Estimated by a model fitted to DFT

{"compound": "NbPd3(101)/Mo5Si3(100) junction", "method": "ML-estimated r2SCAN+rVV10", "work of separation [J/m²]": 4.71}
{"compound": "Fe3Al2Si4(010)/YN(100) junction", "method": "ML-estimated r2SCAN+rVV10", "remark": "this method failed a lab check: work of separation", "work of separation [J/m²]": 2.66}